Q: What does ML-r2SCAN + SOC give for Ag3Al(PO4)2 (#12)?
A: The valence-band spin splitting is 0.00 meV.

Task: estimate the ML-r2SCAN + SOC result for LiVSeS (#186).
Answer: valence-band spin splitting 1.45 meV

Task: estimate the ML-r2SCAN + SOC result for Ba16Zr10Cu6MoO41 (#11).
Answer: valence-band spin splitting 0.00 meV

Task: estimate the ML-r2SCAN + SOC result for Cs4Zn2SnGe (#38).
Answer: valence-band spin splitting 1.24 meV

Task: estimate the ML-r2SCAN + SOC result for CsRbCa2As2 (#99).
Answer: valence-band spin splitting 0.04 meV

Task: estimate the ML-r2SCAN + SOC result for Si4H8AgClN8 (#2).
Answer: valence-band spin splitting 0.00 meV

Task: estimate the ML-r2SCAN + SOC result for BeZnSn2As4 (I-4).
Answer: valence-band spin splitting 0.10 meV

Task: estimate the ML-r2SCAN + SOC result for Sb2NiHfO6 (#60).
Answer: valence-band spin splitting 0.00 meV

Q: What does ML-r2SCAN + SOC give for Se10H10O4 (P-1)?
A: The valence-band spin splitting is 0.00 meV.

Task: estimate the ML-r2SCAN + SOC result for LiLa4CuO8 (Cmmm).
Answer: valence-band spin splitting 0.00 meV

Task: estimate the ML-r2SCAN + SOC result for DyMo2SbO9 (#15).
Answer: valence-band spin splitting 0.00 meV

Q: What does ML-r2SCAN + SOC give for CaSnGeO5 (#35)?
A: The valence-band spin splitting is 0.04 meV.

Task: estimate the ML-r2SCAN + SOC result for Mg8FeGa8Al7O32 (#5).
Answer: valence-band spin splitting 0.03 meV

Task: estimate the ML-r2SCAN + SOC result for C2H5N3S2 (#4).
Answer: valence-band spin splitting 0.15 meV

Q: What does ML-r2SCAN + SOC give for B12H8Cl2N4Pd (#14)?
A: The valence-band spin splitting is 0.00 meV.

Q: What does ML-r2SCAN + SOC give for TlHg2CsBr4 (#1)?
A: The valence-band spin splitting is 15.20 meV.

Q: What does ML-r2SCAN + SOC give for RbBrF4 (#15)?
A: The valence-band spin splitting is 0.00 meV.

Task: estimate the ML-r2SCAN + SOC result for BaSb2F8 (C2/m).
Answer: valence-band spin splitting 0.00 meV

Task: estimate the ML-r2SCAN + SOC result for Ac3SbS6 (#36).
Answer: valence-band spin splitting 3.16 meV

Task: estimate the ML-r2SCAN + SOC result for Fr3NaTe2 (#115).
Answer: valence-band spin splitting 0.07 meV

Q: What does ML-r2SCAN + SOC give for C30H30ClGaO6Co (#1)?
A: The valence-band spin splitting is 0.07 meV.

Q: What does ML-r2SCAN + SOC give for Li2PbCdSe4 (#121)?
A: The valence-band spin splitting is 0.11 meV.

Task: estimate the ML-r2SCAN + SOC result for CdGeAsN (#9).
Answer: valence-band spin splitting 17.23 meV

Q: What does ML-r2SCAN + SOC give for Cs5GeAuCl6 (#150)?
A: The valence-band spin splitting is 0.67 meV.

Task: estimate the ML-r2SCAN + SOC result for DyTeI (Pmmn).
Answer: valence-band spin splitting 0.00 meV

Task: estimate the ML-r2SCAN + SOC result for BaSb2B4O12 (#15).
Answer: valence-band spin splitting 0.00 meV

Task: estimate the ML-r2SCAN + SOC result for NiAl4O7 (#15).
Answer: valence-band spin splitting 0.00 meV

Q: What does ML-r2SCAN + SOC give for Ca2Si5N8 (Pmn21)?
A: The valence-band spin splitting is 0.03 meV.

Task: estimate the ML-r2SCAN + SOC result for Cs2Al2O(OH)6 (Aea2).
Answer: valence-band spin splitting 0.14 meV

Task: estimate the ML-r2SCAN + SOC result for Li8SnTe6 (#2).
Answer: valence-band spin splitting 0.00 meV

Q: What does ML-r2SCAN + SOC give for KLiTeCl6 (P312)?
A: The valence-band spin splitting is 14.73 meV.

Task: estimate the ML-r2SCAN + SOC result for O5H5I3InN (P21/c).
Answer: valence-band spin splitting 0.00 meV